Estimates, from a fitted model

# ML-estimated characteristic Debye temperature [K]; ML-estimated hardness H [GPa]; ML-estimated compression modulus [GPa]; ML-estimated shear modulus [GPa]
IrNi₂Ga = 314, 2.96, 220, 74
Sr₂NiZn₂P₂O₂ = 295, 5.9, 73, 43.8
tetragonal La₃Ni₁.₉Pt₀.₁B₂N₂.₉ (space group No. 139) = 321, 9.0, 138, 63
Re₀.₈₉Mn₀.₁₁ = 384, 7.2, 353, 162
rhombohedral Mg₀.₃₅Ni₀.₆₅TiO₃ (space group No. 148) = 626, 9.4, 178, 87
Zr₀.₀₃Ho₀.₉₇ = 188, 0.50, 41.9, 26.0
Bi₂Ho₆Mg = 197, 2.21, 55, 31.4
Ti₃P₂ = 489, 9.6, 154, 78
Y2CoS4 = 317, 4.06, 75, 31.2
CsSb₂V₂ = 168, 2.96, 28.3, 17.9
Sn(WO4)2 = 311, 5.2, 71, 29.9
tetragonal Lu₁.₉Gd₀.₁Fe₃Si₅ (space group No. 128) = 431, 9.1, 152, 85
Nb₂Pb₀.₆Sn₀.₄C = 327, 3.56, 170, 78
InPt = 234, 4.37, 138, 49.4
GdBiSSeO = 212, 2.27, 67, 31.7
Pr0.4Nd0.6 = 154, 0.52, 31.3, 15.4
Ta₀.₃₁Fe₀.₆₉ = 407, 17.8, 235, 105
NbCoTe = 260, 5.3, 102, 43.1
YCo₀.₈Cu₁.₂O₄ = 455, 8.9, 146, 63
Nb₀.₃₉Zr₀.₆₁ = 183, 2.48, 109, 21.0
zinc fluorogermanate (ZnGeF₆) = 370, 3.21, 25.9, 31.5
Hf₀.₁₃Nb₀.₈₇ = 244, 1.39, 158, 33.2
Na0.88Nb3O0.28P3.72 = 398, 7.9, 131, 67
FeI₃Au₃Br₈ = 114, 0.95, 15.8, 6.9
B₀.₀₂Ga₀.₉₈P = 446, 9.3, 89, 56
MnCoSiRh = 421, 7.1, 209, 85
In₀.₆₁Pb₀.₃₉ = 104, 0.63, 37.6, 9.3
Sc0.1Y2.9B2Pt2N2.9 = 359, 11.8, 185, 81
LaCd₃Ru₄O₁₂ = 426, 10.7, 194, 63
Lu₆Sn₆Pt = 233, 3.66, 83, 42.1
NdFeNiAgAs₈ = 319, 5.9, 96, 55
hexagonal Al₀.₇₅Ga₀.₂₅P (space group No. 186) = 497, 7.1, 86, 48.5